Within ML-DFT (r2SCAN), monoclinic Mg₁₆AlNi₃Ag₄Sn₂ [C2] is found to have a L* (CIELAB colour) of 88.
cubic Nb₃Mo₂C [P4₁32] was studied in ML-DFT (r2SCAN), where its L* (CIELAB colour) equals 82.